Machine-learning estimates:

Task: estimate the ML-DFT-r2SCAN result for a (10-17) slab of Tm<sub>2</sub>SnO (R-3m, No. 166).
Answer: E<sub>vac</sub> − E<sub>F</sub> 3.54 eV

Task: estimate the ML-r2SCAN with HSE06 band edges result for a native Rb interstitial in RbBaFeAsP<sub>4</sub> (R-3m, No. 166) (remark: further charges may be stable).
Answer: ε(+/0) − E<sub>v</sub> 0.99 eV

Q: What does ML-DFT-HSE06 give for a Fe-on-Ge substitution in ordered GeSe<sub>0.5</sub>S<sub>0.5</sub> (Pmc2<sub>1</sub>, No. 26) (remark: further charges may be stable)?
A: The ε(+/0) − E<sub>v</sub> is 0.01 eV.

Task: estimate the ML-r2SCAN+rVV10 with HSE06 band edges result for a cubic InAs(110)/trigonal GeO<sub>2</sub>(10-11) junction, coincidence cell 3.
Answer: valence band offset of InAs with respect to GeO<sub>2</sub> 3.54 eV

Task: estimate the ML model of a dielectric-dependent hybrid with spin–orbit coupling result for the Ca<sub>x</sub>Pb<sub>1−x</sub>SnO<sub>3</sub> (x = 0.5)/AgTaO<sub>3</sub> heterojunction on a (001) KTa<sub>0.75</sub>Nb<sub>0.25</sub>O<sub>3</sub> substrate (remark: this method failed a lab check).
Answer: valence band offset of Ca<sub>0.5</sub>Pb<sub>0.5</sub>SnO<sub>3</sub> with respect to AgTaO<sub>3</sub> 0.17 eV

Q: What does ML-HSE06 with spin–orbit coupling give for the Al<sub>x</sub>Ga<sub>1−x</sub>As (x = 0.6875)/In<sub>x</sub>Al<sub>1−x</sub>As (x = 0.125) heterojunction on a (001) InP substrate (remark: this method failed a lab check)?
A: The valence band offset of Al<sub>0.6875</sub>Ga<sub>0.3125</sub>As with respect to In<sub>0.125</sub>Al<sub>0.875</sub>As is 0.15 eV.

Task: estimate the ML-DFT-r2SCAN result for LaNiPdZn (R3m).
Answer: bulk modulus B<sub>0</sub> 87 GPa

Task: estimate the ML-DFT-r2SCAN result for a (1 0 1) slab of YAgPt (Pnma, No. 62).
Answer: E<sub>vac</sub> − E<sub>F</sub> 3.57 eV

Task: estimate the ML-DFT-r2SCAN result for amorphous Al<sub>19.9</sub>In<sub>17</sub>La<sub>3.3</sub>Si<sub>1.2</sub>O<sub>49.7</sub>N<sub>8.8</sub> (remark: a learned potential made the glass).
Answer: dielectric constant κ (static) 13.8

Task: estimate the ML-r2SCAN+rVV10 result for Rb<sub>2</sub>VCoPb<sub>2</sub>S<sub>8</sub> (P2<sub>1</sub>/m, No. 11).
Answer: estimated electronic band gap 0.62 eV

Q: What does ML-r2SCAN+rVV10 give for a (1 1 -2) slab of MgIn<sub>14</sub>Te<sub>7</sub>Se<sub>15</sub> (P1, No. 1) (from the bulk band edges)?
A: The valence band maximum below the vacuum level is 5.96 eV.

Q: What does ML-r2SCAN+rVV10 give for Fm-3m NdSb(100) on P63cm GdInO3(10-10) (remark: this method failed a lab check)?
A: The interface separation energy is 1.19 J/m^2.